Machine-learning estimates, not calculations

I-43d Bi4Ge3O12(110) on Pnma YAlO3(100) by surrogate r2SCAN+rVV10 -> work of interfacial separation 1.7 J m⁻²
film of Pt3Sn(111) on anti-CdI2-structured Nb2C(01−12) by surrogate r2SCAN+rVV10 (remark: this method has passed no lab check, and failed one on pairs that react) -> work of separation (WoS) 3.79 J m⁻²
fcc Au(100) on top of marcasite-type NiSb2(101) by surrogate r2SCAN+rVV10 -> work of interfacial separation 1.78 J m⁻²
tetragonal Nb3B2(100) on top of orthorhombic BaPdS2(110) by surrogate r2SCAN+rVV10 (remark: this method failed a lab check: work of separation) -> work of interfacial separation 2.37 J m⁻²
orthorhombic Fe3Al2Si4(010) on top of tetragonal Bi2O2Te(103) by surrogate r2SCAN+rVV10 (remark: this method failed a lab check: work of separation) -> work of interfacial separation 1.85 J m⁻²
P-3m1 PtSe2(0001) on P63mc Ru7B3(0001) by surrogate r2SCAN+rVV10 -> work of interfacial separation 2.22 J m⁻²
tetragonal Zr3Ge(100) on top of rhombohedral NaYS2(10-14) by surrogate r2SCAN+rVV10 (remark: this method failed a lab check: work of separation) -> work of interfacial separation 1.43 J m⁻²
tetragonal Sn(100) on top of hexagonal ZrNi3(10-11) by surrogate r2SCAN+rVV10 -> work of interfacial separation 3.39 J m⁻²
bcc Li(111) on top of hexagonal MoC(11-20) by surrogate r2SCAN+rVV10 -> work of interfacial separation 2.55 J m⁻²
orthorhombic CrB(021) on top of hexagonal BeO(10-10) by surrogate r2SCAN+rVV10 (remark: this method failed a lab check: work of separation) -> work of interfacial separation 1.23 J m⁻²
P4/mbm Nb3Si2(111) on I41/amd Sn(100) by surrogate r2SCAN+rVV10 -> work of interfacial separation 2.55 J m⁻²
tetragonal CuAl2(110) on top of tetragonal Ta5Si3(110) by surrogate r2SCAN+rVV10 -> work of interfacial separation 3.74 J m⁻²
orthorhombic perovskite NaMgF3(001) on top of monoclinic HfSe3(001) by surrogate r2SCAN+rVV10 -> work of interfacial separation 0.26 J m⁻²
tetragonal CuAl2(211) on top of rhombohedral BaGeF6(01-12) by surrogate r2SCAN+rVV10 (remark: this method failed a lab check: work of separation) -> work of interfacial separation 0.79 J m⁻²
bcc W(110) on top of cubic Ag2O(110) by surrogate r2SCAN+rVV10 (remark: this method failed a lab check: work of separation) -> work of interfacial separation 3.8 J m⁻²
tetragonal SrTiN2(001) on top of orthorhombic InPO4(011) by surrogate r2SCAN+rVV10 -> work of interfacial separation 1.43 J m⁻²
tetragonal W5Si3(110) on top of cubic ScS(100) by surrogate r2SCAN+rVV10 -> work of interfacial separation 1.81 J m⁻²
CsCl-type NdZn(110) on top of tetragonal Pd4Se(100) by surrogate r2SCAN+rVV10 -> work of interfacial separation 3.63 J m⁻²
orthorhombic BaZnOS(110) on top of rhombohedral Th3N4(0001) by surrogate r2SCAN+rVV10 -> work of interfacial separation 1.66 J m⁻²
trigonal MgI2(0001) on top of cubic AlAs(110) by surrogate r2SCAN+rVV10 -> work of interfacial separation 0.18 J m⁻²
cubic CoSi(111) on top of 4H SiC(0001)A by surrogate r2SCAN+rVV10 (remark: this method failed a lab check: work of separation) -> work of interfacial separation 5.15 J m⁻²
Cmcm ZrSi2(021) on Pm-3m YAg(110) by surrogate r2SCAN+rVV10 -> work of interfacial separation 2.51 J m⁻²
R-3m Bi(01-12) on P63mc CdSe(10-10) by surrogate r2SCAN+rVV10 (remark: this method failed a lab check: work of separation) -> work of interfacial separation 0.36 J m⁻²
rhombohedral RbSmS2(10-14) on top of rhombohedral RbTbSe2(10-14) by surrogate r2SCAN+rVV10 -> work of interfacial separation 0.97 J m⁻²
Pnma NiSi(011) on Pmc21 AlGaN2(010) [wurtzite (10-10)] by surrogate r2SCAN+rVV10 (remark: this method failed a lab check: work of separation) -> work of interfacial separation 3.01 J m⁻²
sillenite Bi12SiO20(100) on top of orthorhombic SrGd2O4(001) by surrogate r2SCAN+rVV10 -> work of interfacial separation 1.29 J m⁻²
cubic Si(100) on top of orthorhombic Rb2Se3(010) by surrogate r2SCAN+rVV10 -> work of interfacial separation 0.82 J m⁻²
cubic CsAu(110) on top of cubic Rb2PtCl6(100) by surrogate r2SCAN+rVV10 -> work of interfacial separation 0.53 J m⁻²
cubic BaMoO3(100) on top of MAX-phase Ti2AlN(0001) by surrogate r2SCAN+rVV10 -> work of interfacial separation 3.91 J m⁻²
bcc V(110) on top of orthorhombic IrGe(001) by surrogate r2SCAN+rVV10 -> work of interfacial separation 4.45 J m⁻²
rhombohedral Y2C(0001) on top of rhombohedral NiS(11-20) by surrogate r2SCAN+rVV10 -> work of interfacial separation 3.62 J m⁻²
Pm-3m LuMg(100) on Cmcm ZrGe2(010) by surrogate r2SCAN+rVV10 -> work of interfacial separation 3.67 J m⁻²